Surrogate-model predictions for possibly hypothetical materials (not calculations)

| compound | symmetry | case | functional | remark | result |
|---|---|---|---|---|---|
| Sn₂Zn₂NaK₃ | Pm | - | ML-r2SCAN shifted to the HSE06 gap | - | optical absorption edge at 10 μm⁻¹ (direct transitions only) 1.6 eV |
| CoNp | Fm3̄m | - | ML-r2SCAN+rVV10 | - | imaginary part of the interband dielectric function at 1.25 eV 38 |
| SrBaS₆ | P4̄2₁m | - | ML-r2SCAN+rVV10 and r2SCAN | - | maximum e31,f of a clamped film 0.29 C/m² |
| CaAs₁₀O₁₀S₆ | C2/c | - | ML-r2SCAN shifted to the HSE06 gap | - | long-wavelength refractive-index anisotropy 0.18 |
| spinel MgY₂Se₄ | - | - | ML-r²SCAN | - | maximum phonon frequency 289 cm-1 |
| Ca₂GeSe₃F₂ | Pnma | evaluated at temperature T = 300 K | ML-r2SCAN+rVV10 | - | κ_lat 1.2 W/(m K) |
| SrPd2Al10 | Cmcm | - | ML-r²SCAN | - | unscreened plasma energy of the conduction electrons 3.9 eV |
| SnTa₃C₂ | P6₃/mmc | - | ML-r²SCAN | - | solar absorptance αs (opaque) 38 % |
| W₂HoAgO₈ | C2/c | - | ML-HSE06 | - | normal-incidence reflectivity from ε∞ 0.13 |
| cubic NdB₆(111)/cubic CaF₂(111) junction | - | - | ML-r2SCAN+rVV10 | - | shortest nearest-neighbor distance across the interface 2.0 Å |
| Al₄ZnCdO₈ | R3m | - | ML-r2SCAN with spin–orbit coupling | - | r2SCAN+SOC band gap 3.3 eV |
| MoK₂Br₅Cl | Fmm2 | - | ML-r2SCAN+U+rVV10 | - | energy of the next same-spin conduction band above the lowest conduction band 1.3 eV |
| Pd₄La₃Si₄ | Immm | - | ML-r²SCAN | - | elastic modulus c33 172 GPa |
| Al₂Sr₂Ca | P4/mbm | - | ML-r²SCAN | - | lightness (L*) 81 |
| RuRh₈Ga₇F₄₈ | R3̄ | - | ML-r2SCAN+rVV10 | - | net magnetization 0.04 μ_B/atom |
| Pd₈P₂Bi | C2/m | - | ML-r²SCAN | - | plasmonic quality factor −ε1/ε2 at 633 nm 0.2 |
| C8H17ClF2N3O2Sn | P-1 | - | ML-HSE06 | - | predicted minimum direct energy gap 5.4 eV |
| TlSbAs₂S₆ | P2₁ | - | ML-r2SCAN+rVV10 and r2SCAN | - | combined IR intensity of all vibrational modes 3040 km/mol |
| SrGeWO₆ | P312 | - | ML-r2SCAN with spin–orbit coupling | - | spin splitting of the conduction band 0 meV |
| Hf4VNi14 | R-3m | - | ML-r²SCAN | - | spectral reflectance R(λ) at 450 nm 61 % |
| W₂InScHfS₁₃ | C2 | - | ML-HSE06 | - | bandgap calculated with spin–orbit coupling (SOC) 1.9 eV |
| AlMnNd₃S₇ | P6₃ | - | ML-r²SCAN | 4f moments left out | volume scaling exponent of the magnetic moment 0.1 |
| AgSn₃Y₈Te₄ | R3̄m | - | ML-r2SCAN+rVV10 | - | elastic modulus c33 93 GPa |
| Ga₅Y₃ | Cmcm | - | ML-r²SCAN | - | elastic modulus c13 45 GPa |
| Bi₂CrGd₆ | P6̄2m | - | ML-r2SCAN+rVV10 | - | degree of transport spin polarisation 46 % |
| lithium gallium ditelluride (LiGaTe₂) | I4̄2d | neutral point defect V_Li, Li-rich | ML-r2SCAN+rVV10 | - | unrelaxed E_form 2.7 eV |
| RuPt₂O₆ | P4₂/mnm | - | ML-r²SCAN | - | spectral reflectance R(λ) at 450 nm 31 % |
| Rh₃Ir₃Fe₄Mn₂₃ | C2/m | - | ML-r²SCAN | - | largest local moment 3.7 μ_B |
| NbHf₂Si₂ | P4/mbm | - | ML-r²SCAN | - | mass per unit volume 10 g/cm³ |
| Bi₂NbMg₂Y₃TeS₁₀ | C2/c | evaluated at temperature T = 300 K | ML-r²SCAN | - | lattice thermal diffusivity αL 1.0 mm²/s |
| SnPt₂S₃ | P3̄m1 | - | ML-r2SCAN+rVV10 | - | elastic modulus c44 29 GPa |
| Ir₅Zr₄Zn | P4/mmm | - | ML-r²SCAN | - | spectral reflectance R(λ) at 633 nm 51 % |